Machine-learning estimates, not calculations

hafnia in Pca21, N_i-V_O by surrogate HSE06 hybrid DFT => pair binding energy (positive if bound) for (V_O-N_i)^{3-} from V_O^{2-} + N_i^{1-} 0.91 eV
β-silicon nitride in P63/m, O_N-As_Si by ML-estimated HSE06 hybrid DFT => pair binding energy (positive if bound) for neutral pair from neutral constituents 3.82 eV
wurtzite GaN in P63mc, Ni on Ga's site next to Zn on Ga's site by ML-predicted HSE06 hybrid DFT => pair binding energy (positive if bound) for (Ni_Ga-Zn_Ga)^{2-} from Ni_Ga^{1-} + Zn_Ga^{1-} -0.42 eV
alpha-quartz silicon dioxide in P3221, C_i-Zn_Si by ML-HSE06 hybrid DFT => pair binding energy (positive if bound) for (Zn_Si-C_i)^{2+} from Zn_Si^{0} + C_i^{2+} 3.45 eV
cubic calcium fluoride, V_F-C_F by surrogate HSE06 hybrid DFT => pair binding energy (positive if bound) for (C_F-V_F)^{2+} from C_F^{1+} + V_F^{1+} 0.25 eV
diamond cubic Si in Fd-3m, Mg on Si's site next to interstitial Fe by ML-predicted HSE06 hybrid DFT => pair binding energy (positive if bound) for (Mg_Si-Fe_i)^{0} from Mg_Si^{1-} + Fe_i^{1+} 1.42 eV
2H-WS2 in P63/mmc, Ta on W's site next to Zn on W's site by ML-HSE06 hybrid DFT => pair binding energy (positive if bound) for Fermi energy at the conduction band edge -1.44 eV
monoclinic gallium(III) oxide, C_i-P_Ga by estimated HSE06 hybrid DFT => pair binding energy (positive if bound) for Fermi level at the host's own trapped hole's level -0.9 eV
h-boron nitride in P63/mmc, Ni_i-Nb_B by surrogate HSE06 hybrid DFT => pair binding energy (positive if bound) for (Nb_B-Ni_i)^{1-} from Nb_B^{1-} + Ni_i^{0} 2.1 eV
ordered Hf0.5Zr0.5O2 in Pc, Ta_Zr-N_O, long-range-ordered alloy by ML-estimated HSE06 hybrid DFT => pair binding energy (positive if bound) for Fermi energy at mid-gap 0.49 eV
3C-silicon carbide in F-43m, F_C-C_Si by ML-estimated HSE06 hybrid DFT => pair binding energy (positive if bound) for (C_Si-F_C)^{0} from C_Si^{0} + F_C^{1+} + e⁻ 1.95 eV
diamond-cubic germanium in Fd-3m, Ni_i-Fe_i by estimated HSE06 hybrid DFT => pair binding energy (positive if bound) for Fermi energy at the valence band edge 0.21 eV